a-Fe₉₀H₁₀ (2.298 g/cm3) was studied in ML-r2SCAN+rVV10 (remark: a learned potential made the glass), where its Young's modulus equals 174 GPa.

a-Ge₃₆As₉Se₅₅ was studied in ML-r2SCAN+rVV10 (remark: a learned potential made the glass), where its Young's modulus equals 22.4 GPa.

Within ML-r2SCAN+rVV10, a-Si₄₈Ge₃₂Se₂₀ (remark: a learned potential made the glass) is found to have a Young's modulus of 76 GPa.

Within ML-r2SCAN+rVV10, amorphous 67.5ZrO₂–32.5Y₂O₃ (mol%) (remark: a learned potential made the glass) is found to have a Young's modulus of 128 GPa.

amorphous 46Al₂O₃–42.3SiO₂–11.7TiO₂ (mol%) was studied in ML-r2SCAN+rVV10 (remark: a learned potential made the glass), where its Young's modulus equals 118 GPa.

amorphous 33.6Y₂O₃–26.4Al₂O₃–40ZrO₂ (mol%) was studied in ML-r2SCAN+rVV10 (remark: a learned potential made the glass), where its Young's modulus equals 128 GPa.

a-Si₀.₈₄Zr₀.₀₈Al₀.₀₈O₀.₃₇₂N₁.₀₅₉ was studied in ML-r2SCAN+rVV10 (remark: a learned potential made the glass), where its Young's modulus equals 203 GPa.

Within ML-r2SCAN+rVV10, amorphous 64SiO₂–19GeO₂–17ZrO₂ (mol%) (remark: a learned potential made the glass) is found to have a Young's modulus of 62 GPa.

amorphous 83SiO₂–17HfO₂ (mol%) was studied in ML-r2SCAN+rVV10 (remark: a learned potential made the glass), where its Young's modulus equals 69 GPa.

amorphous C71S20H9 at 2.512 g/cm³ was studied in ML-r2SCAN+rVV10 (remark: a learned potential made the glass), where its Young's modulus equals 243 GPa.

Within ML-r2SCAN+rVV10, amorphous 87.1SnO₂–7.5Ga₂O₃–5.4HfO₂ (mol%) (remark: a learned potential made the glass) is found to have a Young's modulus of 131 GPa.

Within ML-r2SCAN+rVV10, a-Sb₁₉S₃₃Se₄₈ (remark: a learned potential made the glass) is found to have a Young's modulus of 15.0 GPa.